Estimated by a model fitted to DFT

ML-estimated HSE06 predicts that one Si atom in place of a host As atom with the C_i defect as its nearest neighbour in zinc-blende GaAs (remark: shallow levels aren't counted) has a ε(0/-1) above the valence band maximum of 0.64 eV. ML-predicted HSE06 gives Ta occupying one Al site and Mg occupying one Al site on neighbouring sites in zinc-blende AlAs (F-43m) (remark: shallow levels aren't counted) a ε(+1/0) − E_V of 1.22 eV. ML-estimated HSE06 gives As substituting for C and a single F atom replacing C on neighbouring sites in 4H-SiC (remark: shallow levels aren't counted) an energy of the +2/+1 transition above the valence band top of 2.31 eV. ML-predicted HSE06 gives Ca substituting for Al next to Ta replacing an Al atom in corundum (Al2O3) (remark: shallow levels aren't counted) a thermodynamic +2/+1 level above the valence band of 0.31 eV.